Estimated by a model fitted to DFT

{"formula": "Pnma lanthanum yttrium oxide (001) covered by C2/m barium bismuthate (010)", "xc": "ML-estimated r²SCAN+rVV10", "work of separation [J/m²]": 1.8}
{"formula": "R-3m KSmS2(0001) covered by Pbcn ditungsten carbide (101)", "xc": "ML-estimated r²SCAN+rVV10", "remark": "this method failed a lab check: work of separation", "work of separation [J/m²]": 0.9}
{"formula": "Pm-3n V3Sn(111) on Pnnm Ti2Se(110)", "xc": "ML-estimated r²SCAN+rVV10", "work of separation [J/m²]": 4}
{"formula": "Ia-3 dysprosium oxide (110) covered by Fm-3m vanadium dihydride (110)", "xc": "ML-estimated r²SCAN+rVV10", "remark": "this method failed a lab check: work of separation", "work of separation [J/m²]": 1.7}
{"formula": "P-3m1 HfTe2(0001) on P21/m NbSe3(10-1)", "xc": "ML-estimated r²SCAN+rVV10", "work of separation [J/m²]": 0.3}
{"formula": "R-3m RbSmSe2(10-14) covered by Immm Nb3B4(001)", "xc": "ML-estimated r²SCAN+rVV10", "remark": "this method failed a lab check: work of separation", "work of separation [J/m²]": 1.6}
{"formula": "Fm-3m aluminum(110) covered by Pm-3m SrTl(110)", "xc": "ML-estimated r²SCAN+rVV10", "work of separation [J/m²]": 1.7}
{"formula": "P6422 TaSi2(10-11) on R-3m RbDyS2(0001)", "xc": "ML-estimated r²SCAN+rVV10", "remark": "this method failed a lab check: work of separation", "work of separation [J/m²]": 0.4}
{"formula": "P4_2/nmc hafnium oxide (101) covered by R-3m RbSmO2(0001)", "xc": "ML-estimated r²SCAN+rVV10", "work of separation [J/m²]": 0.4}
{"formula": "Imma zinc orthostannate (001) [spinel (100)] covered by Fm-3m lead selenide (100)", "xc": "ML-estimated r²SCAN+rVV10", "work of separation [J/m²]": 1.1}
{"formula": "Pm-3m NdHg(100) covered by Fm-3m niobium nitride (100)", "xc": "ML-estimated r²SCAN+rVV10", "work of separation [J/m²]": 2.1}
{"formula": "P6_3/mmc dysprosium(0001) covered by R-3m PdCoO2(0001)", "xc": "ML-estimated r²SCAN+rVV10", "work of separation [J/m²]": 5.9}
{"formula": "Pm-3m NdCd(111) covered by Pnnm platinum digermanide (110)", "xc": "ML-estimated r²SCAN+rVV10", "work of separation [J/m²]": 2.6}
{"formula": "P63/mmc Ti3AlC2(0001) on R-3m Ti8C5(0001)", "xc": "ML-estimated r²SCAN+rVV10", "work of separation [J/m²]": 5.4}
{"formula": "F-43m copper(I) bromide (110) covered by Pm-3m BaMoO3(110)", "xc": "ML-estimated r²SCAN+rVV10", "remark": "this method failed a lab check: work of separation", "work of separation [J/m²]": 0.9}
{"formula": "Fm-3m MgO(100) on F-43m YNiSb(110)", "xc": "ML-estimated r²SCAN+rVV10", "work of separation [J/m²]": 0.7}
{"formula": "P-3m1 lanthanum oxide (01-11) covered by P6/mmm YGa2(11-20)", "xc": "ML-estimated r²SCAN+rVV10", "remark": "this method failed a lab check: work of separation", "work of separation [J/m²]": 1.4}
{"formula": "Fm-3m Pb(111) on P-3c1 Mg4Ta2O9(0001)", "xc": "ML-estimated r²SCAN+rVV10", "remark": "this method failed a lab check: work of separation", "work of separation [J/m²]": 0.5}
{"formula": "Fm-3m Rh(110) on Cmc21 Rb2Se3(110)", "xc": "ML-estimated r²SCAN+rVV10", "remark": "this method failed a lab check: work of separation", "work of separation [J/m²]": 2.1}
{"formula": "Pnma dicalcium germanide (001) covered by P-3m1 neodymium oxyselenide (0001)", "xc": "ML-estimated r²SCAN+rVV10", "work of separation [J/m²]": 0.9}
{"formula": "palladium(001)/titanium monoboride (210) stack", "xc": "ML-estimated r²SCAN+rVV10", "remark": "this method has passed no lab check, and failed one on pairs that react", "work of separation [J/m²]": 4.5}
{"formula": "C2/c Pd5B2(100) covered by Cmcm tantalum monoboride (010)", "xc": "ML-estimated r²SCAN+rVV10", "work of separation [J/m²]": 4.5}
{"formula": "P6_3/mmc tungsten diselenide (0001) covered by Cccm SrGa2Te4(110)", "xc": "ML-estimated r²SCAN+rVV10", "work of separation [J/m²]": 0.2}
{"formula": "P6_222 niobium digermanide (10-10) covered by Pnma palladium monosilicide (111)", "xc": "ML-estimated r²SCAN+rVV10", "work of separation [J/m²]": 2.6}